ML estimates for known or invented materials (not calculations):

formula	method	remark	n (λ = 633 nm)
amorphous Sn72Ga14In14 oxide	ML-r2SCAN with HSE06's shift	a learned potential made the glass; this method failed a lab check	2.070
amorphous Si63Mo23Ba8B6 oxide	ML-r2SCAN with HSE06's shift	a learned potential made the glass; this method failed a lab check	1.633
amorphous MgO-La2O3 (molar ratio 68.4:31.6)	ML-r2SCAN with HSE06's shift	a learned potential made the glass; this method failed a lab check	1.954
a-Hf-Ge-Ba-O (cation ratio Hf:Ge:Ba = 80:10:10)	ML-r2SCAN with HSE06's shift	a learned potential made the glass; this method failed a lab check	2.008
amorphous In59Al27Zn14 oxide	ML-r2SCAN with HSE06's shift	a learned potential made the glass; this method failed a lab check	1.988
amorphous Te72Ti18La10 oxide	ML-r2SCAN with HSE06's shift	a learned potential made the glass; this method failed a lab check	2.170
amorphous zirconium barium tantalum oxide (Zr₀.₆₆Ba₀.₂₆Ta₀.₀₈O₁.₇₈)	ML-r2SCAN with HSE06's shift	a learned potential made the glass; this method failed a lab check	2.040
amorphous Ti/Zr-doped HfO₂ (9 cation % Ti and 6 cation % Zr)	ML-r2SCAN with HSE06's shift	a learned potential made the glass; this method failed a lab check	2.125
amorphous hafnium zirconium aluminum oxide (Hf₀.₃₇Zr₀.₃₄Al₀.₂₉O₁.₈₅₅)	ML-r2SCAN with HSE06's shift	a learned potential made the glass; this method failed a lab check	2.035
amorphous Bi2O3-Li2O-Nb2O5 (molar ratio 62:25:13)	ML-r2SCAN with HSE06's shift	a learned potential made the glass; this method failed a lab check	2.279
a-Mg-Al-O (cation ratio Mg:Al = 88:12)	ML-r2SCAN with HSE06's shift	a learned potential made the glass; this method failed a lab check	1.698
a-SiAlHfON (20.5 at.% Si, 13.2 at.% Al, 2.9 at.% Hf, 57.1 at.% O and 6.3 at.% N)	ML-r2SCAN with HSE06's shift	a learned potential made the glass; this method failed a lab check	1.642
amorphous silicon boron barium yttrium oxide (Si₀.₄₇B₀.₂₅Ba₀.₂Y₀.₀₈O₁.₆₃₅)	ML-r2SCAN with HSE06's shift	a learned potential made the glass; this method failed a lab check	1.603
amorphous Ta82Fe18 oxynitride with 47% N	ML-r2SCAN with HSE06's shift	a learned potential made the glass; this method failed a lab check	2.496
a-SiAlLaON (15.3 at.% Si, 14.1 at.% Al, 8.8 at.% La, 55.6 at.% O and 6.2 at.% N)	ML-r2SCAN with HSE06's shift	a learned potential made the glass; this method failed a lab check	1.753
a-Si-Al-Sr-O (cation ratio Si:Al:Sr = 82:10:8)	ML-r2SCAN with HSE06's shift	a learned potential made the glass; this method failed a lab check	1.501